These calculated values have been blurred a little, so none is exact

4H-SiC, As–Cl defect pair (As_Si–Cl_C) by approximate DFT-HSE06 → (2+/3+) triple donor level above the valence band 0.82 eV
alpha-quartz GeO₂, H interstitial (Hᵢ) by approximate DFT-HSE06 (remark: the host may rearrange around H_i(-1)) → (-/+) transition level above the valence band 4.74 eV
A-La₂O₃, Ge–N defect pair (Ge_La–N_O) by approximate DFT-HSE06 (remark: Ge_La–N_O(+6) may not be converged; Ge_La–N_O(+5) may not be converged) → (5+/6+) transition level above the valence band 1.24 eV
ZB GaAs, Ga–Zn defect pair (Ga_As–Zn_Ga) by approximate DFT-HSE06 → (0/+) donor level above the valence band 0.4 eV
α-quartz SiO₂, P–O defect pair (P_Si–Oᵢ) by approximate DFT-HSE06 → (0/+) donor level above the valence band 2.72 eV
m-ZrO₂, Sr–vacancy defect pair (Sr_Zr–Vac_O) by approximate DFT-HSE06 (remark: at or just beyond a band edge in HSE06) → (3-/2-) triple acceptor level above the valence band 5.35 eV
wurtzite BeO, Li–vacancy defect pair (Li_Be–Vac_O) by approximate DFT-HSE06 (remark: Li_Be–v_O(-3) is lower with its parts further apart; some electrons of Li_Be–v_O(-4) may be the host's own; Li_Be–v_O(-4) has rearranged away from the named sites; Li_Be–v_O(-4) may not be converged) → (4-/3-) transition level above the valence band 9.25 eV
zincblende CdTe [No. 216], In–vacancy defect pair (In_Cd–Vac_Cd) by approximate DFT-HSE06 → (-/+) transition level above the valence band 0.56 eV
rhombohedral LaAlO₃ [No. 167], F–vacancy defect pair (F_O–Vac_La) by approximate DFT-HSE06 → acceptor ionization energy (-/0) 0.33 eV
baddeleyite-type HfO₂, C–La defect pair (C_O–La_Hf) by approximate DFT-HSE06 → (2-/-) double acceptor level above the valence band 4.03 eV
monoclinic HfZrO₄ [No. 7], C–Sc defect pair (C_O–Sc_Hf), compositionally ordered alloy by approximate DFT-HSE06 (remark: the host may rearrange around C_O–Sc_Hf(+5); C_O–Sc_Hf(+5) may not be converged; the host may rearrange around C_O–Sc_Hf(+3)) → (3+/5+) transition level above the valence band 2.58 eV
C-type Sc₂O₃, Al–N defect pair (Al_Sc–N_O) by approximate DFT-HSE06 → (0/2+) transition level above the valence band 2.07 eV
2H-WS2 [P63/mmc], C on S's site next to a vacancy of S by approximate DFT-HSE06 → acceptor ionization energy (-/0) 1.11 eV
wurtzite GaN [P63mc], Sn on Ga's site next to a vacancy of Ga by approximate DFT-HSE06 → (2-/-) double acceptor level above the valence band 1.03 eV
cuprite Cu₂O, Mg–Zn defect pair (Mg_Cu–Zn_Cu) by approximate DFT-HSE06 (remark: the host may rearrange around Mg_Cu–Zn_Cu(+1); the host may rearrange around Mg_Cu–Zn_Cu(0)) → (0/+) donor level above the valence band 0.72 eV
β-Si₃N₄, Hf–vacancy defect pair (Hf_Si–Vac_N) by approximate DFT-HSE06 → acceptor ionization energy (-/0) 3.02 eV
beta-Ga₂O₃, Ca–H defect pair (Ca_Ga–Hᵢ) by approximate DFT-HSE06 → (0/+) donor level above the valence band 0.65 eV
Si-I, Bi–S defect pair (Bi_Si–S_Si) by approximate DFT-HSE06 → (0/+) donor level above the valence band 0.95 eV
α-Al₂O₃ [No. 167], C–Ge defect pair (C_Al–Ge_Al) by approximate DFT-HSE06 (remark: C_Al–Ge_Al(-2) has rearranged away from the named sites; the host may rearrange around C_Al–Ge_Al(-2)) → (2-/0) transition level above the valence band 5.42 eV
zircon-type HfSiO₄, vacancy–vacancy defect pair (Vac_O–Vac_Si) by approximate DFT-HSE06 (remark: v_O–v_Si can rearrange into a lower defect) → (3-/2-) triple acceptor level above the valence band 6.47 eV
cubic Y₂O₃, F–Si defect pair (F_O–Si_Y) by approximate DFT-HSE06 → (2+/3+) triple donor level above the valence band 0.31 eV
zincblende InP, Be–vacancy defect pair (Be_In–Vac_P) by approximate DFT-HSE06 → (0/2+) transition level above the valence band 0.62 eV
wurtzite AlN [P63mc], S on N's site next to interstitial N by approximate DFT-HSE06 → (0/+) donor level above the valence band 1.4 eV
romarchite (SnO), Na–vacancy defect pair (Na_Sn–Vac_O) by approximate DFT-HSE06 (remark: at or just beyond a band edge in HSE06) → (-/+) transition level above the valence band 0.89 eV